Calculated results with some random noise added

{"formula": "beta-Ga2O3", "sg": "C2/m, #12", "case": "Zn_Ga-Al_Ga complex", "xc": "approximate HSE06", "transition level ε(1+/0) measured from the VBM [eV]": 0.18}
{"formula": "α-quartz SiO2", "sg": "P3221, #154", "case": "V_Si-S_O complex", "xc": "approximate HSE06", "remark": "the host may rearrange around v_Si(-2)", "binding energy of the complex (isolated defects minus complex) for S_O (q = 0) + V_Si (q = -2) → (S_O–V_Si) (q = -2) [eV]": 4.51}
{"formula": "baddeleyite-type HfO2", "case": "Zr_Hf-Ca_Hf complex", "xc": "approximate HSE06", "binding energy of the complex (isolated defects minus complex) for EF at midgap [eV]": -0.3}
{"formula": "m-ZrO2", "case": "Cl_O-C_O complex", "xc": "approximate HSE06", "remark": "a level of C_O–Cl_O may be missing", "binding energy of the complex (isolated defects minus complex) for C_O (q = +3) + Cl_O (q = +1) → (C_O–Cl_O) (q = +4) [eV]": -0.37}
{"formula": "alpha-Al2O3", "sg": "R-3c", "case": "Hf on Al's site next to interstitial H", "xc": "approximate HSE06", "binding energy of the complex (isolated defects minus complex) for Hf_Al (q = -1) + H_i (q = -1) → (Hf_Al–H_i) (q = -2) [eV]": 0.75}
{"formula": "4H-SiC", "sg": "P63mc, #186", "case": "O_i-Mg_Si complex", "xc": "approximate HSE06", "transition level ε(1+/0) measured from the VBM [eV]": 0.34}
{"formula": "HfZrO4", "sg": "Pc, #7", "case": "Ti_Hf-N_O complex, atomically ordered alloy", "xc": "approximate HSE06", "remark": "the host may rearrange around N_O–Ti_Hf(+5); the host may rearrange around N_O(+5); N_O(+5) may not be converged", "binding energy of the complex (isolated defects minus complex) for N_O (q = +5) + Ti_Hf (q = 0) → (N_O–Ti_Hf) (q = +5) [eV]": 1.68}
{"formula": "diamond cubic Si", "sg": "Fd-3m", "case": "Ag on Si's site next to interstitial H", "xc": "approximate HSE06", "transition level ε(1+/0) measured from the VBM [eV]": -0.01}
{"formula": "GaN", "case": "F_i-Sc_Ga complex", "xc": "approximate HSE06", "remark": "Sc_Ga–F_i can rearrange into a lower defect; F_i can rearrange into a lower defect", "binding energy of the complex (isolated defects minus complex) for EF at the CBM [eV]": 0.91}
{"formula": "romarchite (SnO)", "case": "H_i-K_Sn complex", "xc": "approximate HSE06", "binding energy of the complex (isolated defects minus complex) for neutral pair from neutral constituents [eV]": 0.86}
{"formula": "HfSiO4", "sg": "I41/amd, #141", "case": "H_i-Si_Hf complex", "xc": "approximate HSE06", "remark": "some electrons of Si_Hf–H_i(-3) may be the host's own", "transition level ε(1−/3−) measured from the VBM [eV]": 6.56}